Estimates, from a fitted model

Columns: ML-estimated electron work function [eV]; ML-estimated compression modulus [GPa]; ML-estimated room-temperature thermal conductivity [W m⁻¹ K⁻¹]
Rb2Cr4S13, 4.07 29.5 2.2
Zn1.4Sn0.6N2, 4.70 144 23
EuCo3O, 3.44 135 7.1
La0.08Sr0.92O6, 5.24 27.6 1.1
cubic RhGa12 (Im-3, No. 204), 4.23 75 28
cubic Cs2SeI6 (Fm-3m, No. 225), 5.07 12.5 0.42
SrS4 (I4/mmm), 4.67 29.4 1.2
CaB, 2.58 56 24
GePbS2, 4.67 40.8 0.8
BeRb2Te2, 3.39 18.6 1.1
cubic OH5S2SnBr3 (Pm-3m, No. 221), 4.96 12.1 0.8
Zn4O60, 6.10 14.6 1.6
MnH5N2SnCl3, 4.71 21.6 1.0
Na0.92K0.08, 2.59 6.5 73
La2In0.04C2.906, 2.44 88 2.8
Mg2InVN4, 4.64 129 10